Estimates for ideal, clean interfaces

Calculations on Ag3Sn(001) [Pmmn] deposited on dititanium nitride (110) [P42/mnm] with ML-r2SCAN+rVV10 yield a work of separation of 3.24 J/m².
Calculations on lanthanum oxyfluoride (001) [P4/nmm] deposited on magnesium oxide (100) [Fm-3m] with ML-r2SCAN+rVV10 yield a work of separation of 0.92 J/m².
With ML-r2SCAN+rVV10, we obtain for titanium nitride (100) [Fm-3m] deposited on ruthenium diarsenide (101) [Pnnm] (remark: this method failed a lab check: work of separation) a work of separation of 1.74 J/m².
With ML-r2SCAN+rVV10, we obtain for Pnma SrRuO3(010) on Fm-3m ErAs(100) a work of separation of 3.5 J/m².